{"compound": "(011)-oriented Rb1 Te3 Tm1 Zn1 surface", "space_group": "Cmcm", "system": "from the bulk band edges", "method": "ML-HSE", "remark": "4f levels left out", "ionization potential [eV]": 5.19}
{"compound": "(212)-oriented B2 Ca1 O8 Sn2 surface", "space_group": "P-1", "system": "from the bulk band edges", "method": "ML-r²SCAN", "ionization potential [eV]": 7.19}
{"compound": "(100)-oriented N1 V3 Zn3 surface", "space_group": "Fd-3m", "method": "ML-RPBE", "adsorption energy of O by RPBE [eV]": -2.26}
{"compound": "Sb2Te3 monolayer/NiSi2(110)", "method": "ML-r²SCAN+rVV10", "unrelaxed work of separation [J/m²]": 0.56}
{"compound": "non-crystalline Sb-Ta (5 at.% Ta, balance Sb)", "method": "ML-r²SCAN", "remark": "a learned potential made the glass", "static dielectric constant": 33.0}
{"compound": "H3 O8 P1 Rb2 Se1", "space_group": "Pc", "system": "at 300 K", "method": "ML-r²SCAN", "isotopically pure lattice thermal conductivity [W/(m K)]": 0.67}
{"compound": "B2 Nd1 Sc3", "space_group": "R-3m", "method": "ML-GGA-PBEsol", "resistivity at 300 K [μΩ cm]": 58}
{"compound": "Mg1 N4 P1 Sr1 Y1", "space_group": "I-4", "method": "ML-HSE", "energy of formation [eV per atom]": -1.13}
{"compound": "Cs2O3", "space_group": "Cmc21", "method": "ML-r²SCAN and r²SCAN+rVV10", "static permittivity": 7.0}
{"compound": "Rh3Pt4As4P10", "space_group": "P21/c", "method": "ML-r²SCAN", "energy of formation [eV per atom]": -0.65}
{"compound": "(111)-oriented Bi2 Mg1 O6 Pt1 surface", "space_group": "C2/c", "system": "from the bulk band edges", "method": "ML-r²SCAN+U", "ionization potential [eV]": 5.18}
{"compound": "(10-10)-oriented C1 Mg1 Mn2 surface", "space_group": "P63/mmc", "method": "ML-RPBE", "adsorption energy of C by RPBE [eV]": 2.21}
{"compound": "Au dissolved in Cu at 500 K", "method": "ML-r²SCAN", "free energy of segregation to grain boundaries [eV]": -0.33}
{"compound": "I4/m Nb5Se4(110) on F-43m CdS(111)B, fit 3", "method": "ML-r²SCAN+rVV10", "remark": "this method failed a lab check", "work of separation [J/m²]": 0.88}
{"compound": "a-SiO2/a-HfO2 heterostructure with a ternary oxide interlayer of 75 cation% Al and 25 cation% Sr", "method": "ML-r²SCAN", "remark": "a learned potential made the glass; this method failed a lab check; the HfO2 is largely crystalline", "threshold shift [V]": -0.286}
{"compound": "Sc", "space_group": "Fd-3m", "system": "dilute Ni solute", "method": "ML-r²SCAN", "heat of solution from its element [eV]": -0.06}